We used a machine-learned model to estimate what the named method would give for every value below; these are not calculations or measurements. Some random noise has been added.

Note that the estimated HSE06 complex binding energy (sum of the two neutral formation energies minus that of the neutral pair) for a vacant O site in CeO2 (Fm-3m) after capturing interstitial Cr is 1.48 eV.
If estimated HSE06 is used for Ni at an interstitial site paired with the Si monovacancy at nearest-neighbour distance in orthorhombic Si2N2O, the resulting binding energy (separated minus paired, all defects neutral) is about 9.02 eV.
The predicted pair binding energy (neutral charge states, negative if unbound) for a vacancy left by a missing O atom and one In atom in place of a host Hf atom on neighbouring sites in polar orthorhombic HfO2, using estimated HSE06, is 4.2 eV.
When monolayer WSe2 containing the Si_Se substitutional defect and a single Al adatom as nearest neighbours (remark: all defects neutral) is treated with estimated HSE06, the defect-pair binding energy is about 2.5 eV.
If estimated HSE06 is used for a pair of adjacent defects in zinc-blende ZnS comprising an empty Zn lattice site and substitutional Cl on the S site, the resulting binding energy (cost of moving the two defects far apart, all species neutral) is 3.8 eV.
Method: estimated HSE06; property: defect-pair binding energy (all species neutral, positive for attraction); structure: HfO2 (Pca21) containing an extra Co atom between lattice sites and Te at a site normally held by O as nearest neighbours; value: 0.70 eV.
The defect binding energy (pair and separate parts all uncharged, positive means bound) for rutile TiO2 with an interstitial Li atom sitting right next to H occupying one O site, according to estimated HSE06, is 1.75 eV.
As for the nearest-neighbour configuration of the Se_O substitutional defect and Bi on the O sublattice in rutile TiO2, the binding energy (energy released when two neutral defects form a neutral pair) with estimated HSE06 comes out at 1.86 eV.
Estimated HSE06 | interstitial C adjacent to the H-on-O substitution in In2O3 | neutral complex binding energy | about 0.3 eV
Result for the defect formed when a vacancy left by a missing B atom captures the Ni interstitial in cubic BN, estimated HSE06 level, neutral binding energy (referenced to the two isolated neutral defects, positive if pairing is favoured): 11.5 eV.
Turning to substitutional Te on the O site and a single Mn interstitial in adjacent positions in the Al2O3 (R-3c) lattice, the estimated HSE06 binding energy (separated minus paired, all defects neutral) amounts to about -0.35 eV.
